{"compound": "P4/nmm ZrSiS(001) on I4/mmm Sr4As2O(001)", "method": "ML-r2SCAN+rVV10 with HSE06 band edges", "remark": "this method failed a lab check", "electron barrier [eV]": 1.53}
{"compound": "trigonal SiTe2(01-11) on cubic C(100)", "method": "ML-r2SCAN+rVV10 with HSE06 band edges", "remark": "this method failed a lab check", "electron barrier [eV]": 4.07}
{"compound": "hexagonal Ti5Si3(10-10) on monoclinic Y2GeO5(10-1)", "method": "ML-r2SCAN+rVV10 with HSE06 band edges", "remark": "this method failed a lab check", "electron barrier [eV]": 1.01}
{"compound": "P213 CoSi(100) on Pnma MoO3(100)", "method": "ML-r2SCAN+rVV10 with HSE06 band edges", "remark": "this method failed a lab check", "electron barrier [eV]": 0.28}